crystal	symmetry	case	functional	remark	result
Nb3Ga/zinc oxide (0001) metal-semiconductor junction	-	-	ML-r2SCAN	-	γ_int -1.49 J m⁻²
CaF4LaO3V	Pcca, No. 54	-	ML-r2SCAN	-	estimated E_gap 3.53 eV
BaS6Sc2Ti	C2/m, No. 12	-	ML-DD-r2SCANH with spin-orbit coupling	-	estimated E_gap 2.13 eV
BaGe4O9	P321, No. 150	Ge_{Ba} defect	ML-HSE06	further charges may be stable	(-1/0) charge transition level above the VBM 4.57 eV
SrLu/a-HfSiO4, with 2 interfacial O atoms per nm²	-	-	ML-r2SCAN	a learned potential made the glass	rigid work of separation 2.84 J m⁻²
single-layer tin disulfide contacted by tin(101)	-	-	ML-r2SCAN+rVV10 with HSE06 band edges	this method failed a lab check	n-type SBH 0.19 eV
Ba3F24In6Se2Sn	P-1, No. 2	-	ML-r2SCAN+U	-	m_e* 0.56 m_0
La2Ni	C2/m, No. 12	-	ML-r2SCAN	-	bulk elastic modulus 32.2 GPa